BeSc₃B₄C (space group #38) by ML-r2SCAN → bulk resistivity at room temperature 17.3 uOhm cm
Sc₃Sb₂Te (space group #194) by ML-PBEsol + SOC → bulk resistivity at room temperature 25.1 uOhm cm
Ti₇Si₃ (titanium silicide) (space group #79) by ML-r2SCAN → bulk resistivity at room temperature 136 uOhm cm
LaSc₃ intermetallic (space group #147) by ML-r2SCAN → bulk resistivity at room temperature 136 uOhm cm
Mo₃GeN (space group #63) by ML-PBEsol → bulk resistivity at room temperature 59 uOhm cm
BaCo₄ intermetallic (space group #139) by ML-r2SCAN → bulk resistivity at room temperature 23.6 uOhm cm
Sn2P4Se5 (space group P4/mmm) by ML-r2SCAN → bulk resistivity at room temperature 62 uOhm cm
MgAg₄Ga intermetallic (space group #216) by ML-r2SCAN → bulk resistivity at room temperature 16.1 uOhm cm
BaZrAs (barium zirconium arsenide) (space group #129) by ML-PBEsol → bulk resistivity at room temperature 49 uOhm cm
Rb₂C₁₀Te₃ (space group #10) by ML-r2SCAN → bulk resistivity at room temperature 16.9 uOhm cm
Ba3MnTaGe2 (space group Imm2) by ML-r2SCAN → bulk resistivity at room temperature 171 uOhm cm
Sc₂GaGe₂ (scandium gallium germanide) (space group #127) by ML-r2SCAN → bulk resistivity at room temperature 42.6 uOhm cm